These calculated values have been blurred a little, so none is exact

approximate HSE06 predicts that Mg on Hf's site next to Mg on Hf's site in monoclinic HfO2 (space group P21/c) (remark: Mg_Hf–Mg_Hf(-4) may not be converged) has a (-2/-4) level measured from the valence band maximum of 1.6 eV.